Rough figures, taken from calculations and perturbed at random.

According to approximate r2SCAN meta-GGA, the interface segregation energy with respect to a bulk-like site in Si0.75Ge0.25 for Sb in place of Ge or Si at the interface of Si on Si0.75Ge0.25(001) (1.66×10¹⁴ per cm²) (remark: the alloy is an ordered stand-in) equals 0.01 eV.
Estimated interface segregation energy with respect to a bulk-like site in Al0.25Ga0.75As for the Mn-on-Al or Mn-on-Ga substitutional defect at the interface of Al0.25Ga0.75As on (001) GaAs (areal density 1.56 × 10¹⁴ cm⁻²) (approximate HSE06 hybrid DFT): 0.0 eV.
In this work, the interface segregation energy with respect to a bulk-like site in Si0.25Ge0.75 for Sn substituting for Ge or Si at the interface of Ge grown on Si0.25Ge0.75(001) (areal density 0.79 × 10¹⁴ cm⁻²) (remark: the alloy is an ordered stand-in) at the approximate r2SCAN meta-GGA level is about 0.0 eV.
The entry for Tl replacing Ge or Si at the interface between Si0.5Ge0.5 and the Si(001) substrate (areal density 1.69 × 10¹⁴ cm⁻²) (remark: the alloy is an ordered stand-in) records the approximate HSE06 hybrid DFT impurity energy at the interface relative to the Si interior as -0.28 eV.
